# Neural-network predictions

bcc Mo, S at infinite dilution by ML-r2SCAN meta-GGA => ΔH_sol (elemental solute reference) 1.24 eV
Rb4Li21Nb4Cr3O24 (space group P-1) by ML-r2SCAN meta-GGA => m_h* 15.1 m_e
YMn6Sn6 (space group P6/mmm, No. 191), neutral v_Sn, under tin-rich conditions by ML-r2SCAN meta-GGA => formation energy E_f 1.48 eV
YScTeO6 (space group P-31c, No. 163) by ML-r2SCAN meta-GGA => clamped-ion permittivity ε_∞ computed with the r2SCAN functional 3.77
Os2TaIn (space group Fm-3m, No. 225) by ML-r2SCAN meta-GGA => Drude plasma frequency 1.57 eV
Ba6InSb (space group Pm-3, No. 200), (211) surface by ML-DFT (PBEsol) => work function φ 2.32 eV
Ca2BiVO6 (space group R-3, No. 148) by ML-r2SCAN meta-GGA => m_h* 1.12 m_e
Ba2MoO5 (space group Pnma, No. 62) by ML-r²SCAN+rVV10 => compression modulus 91 GPa
Ba3TaV6Ir3O24 (space group C2/m, No. 12) by ML-DFT (PBEsol) => compression modulus 91 GPa
Nb36ZrSi17C18 (space group P-6m2) by ML-r2SCAN meta-GGA => shear modulus G 112 GPa
AgAlBr3Cl (space group P1) by ML-r²SCAN+U+rVV10 => effective mass of electrons 0.38 m_e
Rb3SbS3 (space group P213), (100) surface by ML-r²SCAN+rVV10 => surface energy γ 0.29 J m-2
ML ZrNCl/Ir(110) by ML-r²SCAN+rVV10 => energy per unit area to separate the interface into unrelaxed slabs 0.64 J m-2
SrCu2S2 (space group I41/amd) by ML-r2SCAN meta-GGA => effective mass of electrons 0.42 m_e
ZnBeAlPN4 (space group I-4) by ML-r2SCAN meta-GGA => m_h* 1.31 m_e
SrPN2 (space group P21/c), (001) surface, from the bulk band edges by ML-r2SCAN meta-GGA => ionization potential (IP) 3.68 eV
ZrRu(100) deposited on MoO3(100) by ML-r²SCAN+rVV10 (remark: this method failed a lab check) => W_sep 3.79 J m-2
crystalline W3MoC4 on amorphous HfO2 by ML-r2SCAN meta-GGA (remark: a learned potential made the glass) => work per unit area to separate the interface without relaxation 1.62 J m-2
MgFe2Co6Ru3 (space group Cm, No. 8) by ML-r2SCAN meta-GGA => compression modulus 188 GPa
CdGa2O4 (space group Imma, No. 74) by ML-r2SCAN meta-GGA => compression modulus 184 GPa
Hf3In (space group P63/mmc), (10-11) surface by ML-r2SCAN meta-GGA => work function φ 3.91 eV
SrNiZn3 (space group I4mm) by ML-r2SCAN meta-GGA => compression modulus 63 GPa
amorphous Ti72La17Nb11 oxide by ML-r²SCAN with HSE06's shift (remark: a learned potential made the glass; this method failed a lab check) => predicted Tauc gap energy E_T 4.15 eV
ML WSSe (S side down)/Ti2CCl2 by ML-r²SCAN+rVV10 with HSE06 band edges (remark: this method failed a lab check) => barrier height Φ_Bn 0.72 eV